Properties predicted by machine learning (not calculations).

When an Yb3Ge5/GaAs(110) stack is calculated with ML-r2SCAN with HSE06 band edges (remark: this method failed a lab check), the electron injection barrier is 0.50 eV.
We ran ML-r2SCAN with HSE06 band edges on a PtGe2/diamond(100) stack (remark: this method failed a lab check) and found that its electron injection barrier is 4.65 eV.
When a NiP/H-terminated diamond(100) stack is calculated with ML-r2SCAN with HSE06 band edges (remark: this method failed a lab check), the electron injection barrier is 4.91 eV.
We ran ML-r2SCAN with HSE06 band edges on ZrSi on β-Ga2O3(100) (remark: this method failed a lab check) and found that its electron injection barrier is 0.13 eV.
We ran ML-r2SCAN with HSE06 band edges on a TiRu/diamond(100) stack (remark: this method failed a lab check) and found that its electron injection barrier is 4.16 eV.
When a NbRh/InGaP2(001) stack is calculated with ML-r2SCAN with HSE06 band edges (remark: this method failed a lab check), the electron injection barrier is 0.76 eV.
We ran ML-r2SCAN with HSE06 band edges on an Er5Ga3/AlGaN2(000-1) stack (remark: this method failed a lab check; 4f levels left out) and found that its electron injection barrier is 1.54 eV.
We ran ML-r2SCAN with HSE06 band edges on PtTe2 on c-BN(001) (remark: this method failed a lab check) and found that its electron injection barrier is 3.22 eV.
We ran ML-r2SCAN with HSE06 band edges on a NbB2/SiGe(110) stack (remark: this method failed a lab check) and found that its electron injection barrier is 0.63 eV.
We ran ML-r2SCAN with HSE06 band edges on YZn3 on 6H-SiC(0001) (remark: this method failed a lab check) and found that its electron injection barrier is 1.00 eV.
When a BePd/Ga2AsP(110) stack is calculated with ML-r2SCAN with HSE06 band edges (remark: this method failed a lab check), the electron injection barrier is 1.06 eV.
When a Sn4As3/GaN(000-1) stack is calculated with ML-r2SCAN with HSE06 band edges (remark: this method failed a lab check), the electron injection barrier is 1.23 eV.
When HfAl3 on α-Ga2O3(0001) is calculated with ML-r2SCAN with HSE06 band edges (remark: this method failed a lab check), the electron injection barrier is -0.06 eV.
We ran ML-r2SCAN with HSE06 band edges on an YIn3/Si(100) stack (remark: this method failed a lab check) and found that its electron injection barrier is 0.16 eV.
We ran ML-r2SCAN with HSE06 band edges on Re on 4H-SiC(0001) (remark: this method failed a lab check) and found that its electron injection barrier is 1.54 eV.
We ran ML-r2SCAN with HSE06 band edges on a PdGe/AlGaN2(10-10) stack (remark: this method failed a lab check) and found that its electron injection barrier is 2.04 eV.
When a TiRh3/Si(111) stack, with interfacial La is calculated with ML-r2SCAN with HSE06 band edges (remark: this method failed a lab check), the electron injection barrier is 0.54 eV.
We ran ML-r2SCAN with HSE06 band edges on a ScIr/H-terminated diamond(110) stack (remark: this method failed a lab check) and found that its electron injection barrier is 4.78 eV.
When a NbGe2/Ga2AsSb(110) stack is calculated with ML-r2SCAN with HSE06 band edges (remark: this method failed a lab check), the electron injection barrier is 0.11 eV.
We ran ML-r2SCAN with HSE06 band edges on a Ti3AlC2/SiGe(110) stack (remark: this method failed a lab check) and found that its electron injection barrier is 0.56 eV.
When a La3Se4/AlSb(110) stack is calculated with ML-r2SCAN with HSE06 band edges (remark: this method failed a lab check), the electron injection barrier is 0.91 eV.
We ran ML-r2SCAN with HSE06 band edges on a Sc5Sn3/6H-SiC(0001) stack (remark: this method failed a lab check) and found that its electron injection barrier is 0.90 eV.
We ran ML-r2SCAN with HSE06 band edges on an Yb3Si5/O-terminated diamond(110) stack (remark: this method failed a lab check) and found that its electron injection barrier is 2.90 eV.
We ran ML-r2SCAN with HSE06 band edges on a ScNi2Ga/Ga2AsSb(001) stack (remark: this method failed a lab check) and found that its electron injection barrier is -0.14 eV.